# Output of a DFT surrogate for materials that may not exist

Mg2ZnCdTe2S2 (space group C2/m, No. 12) | ML-DFT-r2SCAN | electronic permittivity by r2SCAN: 5.41
Bi2O2(SO4) (space group C2/c, No. 15), hydrogen at an interstitial site (H_i) | an ML model of the study of a defect (r2SCAN, against HSE06's band edges) (remark: further charges may be stable) | defect's formation energy in mid-gap, under the growth that favours it: 0.71 eV
Nb5Te4 on ZnTe(110) | ML-DFT-r2SCAN | interface energy: 0.55 J/m²
PtGa2O5 (space group C2/m, No. 12) | ML-DFT-r2SCAN | electronic permittivity: 4.61
P63mc ZnO(11-20) on I41/a CaZnF4(101) | ML-r2SCAN+rVV10 (remark: this method failed a lab check) | work of separation: 1.29 J/m²
Ca4ZnSi3 (space group Pmm2, No. 25) | ML-DFT-r2SCAN | shear modulus: 36.7 GPa
GdScGe4N2O8 (space group Ibam), at 300 K | ML-DFT-r2SCAN | isotopically pure lattice thermal conductivity: 4.5 W/(m K)
TaTiSn3RuO12 (space group P3m1, No. 156) | ML-DFT-r2SCAN | shear modulus: 100 GPa
In0.3125Ga0.6875As0.9375P0.0625/Al0.125Ga0.875As0.25P0.75 interface, pseudomorphic on In0.375Al0.625As(001) | ML-HSE06 + SOC (remark: this method failed a lab check) | hole barrier from the first layer into the second: 0.11 eV
Ba2RaS3 (space group Pnma, No. 62), (100) surface plane, from the bulk band edges | ML-r2SCAN+rVV10 | ionization potential: 4.57 eV
Na3LiZr2S6 (space group C2/m, No. 12), neutral sulfur monovacancy (V_S), S-rich growth conditions | ML-r2SCANh | defect formation energy: 4.39 eV
amorphous Ga91Cu9 oxide | ML-DFT-r2SCAN (remark: a learned potential made the glass) | static dielectric constant: 11.4
tantalum pentoxide (110)/hexagonal cadmium selenide (10-10) stack | ML-r2SCAN+rVV10 (remark: this method failed a lab check) | work of separation: 0.62 J/m²
Y3MoS6O2 (space group C2/m) | ML-HSE06 with spin-orbit coupling where it matters, over all directions | mean electron mass: 2.36 electron masses
Ba5Mg2Hg3Se10 (space group P1, No. 1) | ML-r2SCANh | energy of formation: -1.60 eV per atom
non-crystalline Al0.37Ti0.28Si0.19Ta0.16O1.9 | ML-DFT-r2SCAN (remark: a learned potential made the glass) | formation energy: -3.01 eV/atom
ordered Cs0.5Rb0.5H (space group P2_12_12, No. 18) | ML-r2SCAN+rVV10 | energy of formation: -0.26 eV per atom
Fm-3m K2Te(110) on Ia-3 AgSbF6(100) | ML-r2SCAN+rVV10 with HSE06 band edges | valence offset (film less substrate): 2.81 eV
Ti5CO2N2 (space group R-3m, No. 166), (0001) surface plane | ML-DFT-r2SCAN | surface energy: 1.23 J/m²
Be2GeSiP4 (space group I-4, No. 82), phosphorus monovacancy (V_P), at the chemical potential limit most favorable to the defect | ML-r2SCAN with HSE06 band edges (remark: further charges may be stable) | formation energy with Fermi level in mid gap: 2.46 eV
BaBiSn3 (space group I4mm) | ML-DFT-r2SCAN | shear modulus: 9.8 GPa
ScRuPdZn (space group Pmmm) | ML-DFT-r2SCAN | plasma frequency: 4.65 eV
ruthenium(10-10)/single-layer gallium selenide | ML-r2SCAN+rVV10 with HSE06 band edges (remark: this method failed a lab check) | electron barrier: 0.97 eV
Ag2GaAlSe4 (space group I-42m, No. 121), fluorine on the selenium site (F_Se) | ML-DFT-HSE06 (remark: further charges may be stable) | transition level above valence band (0/-1): 1.03 eV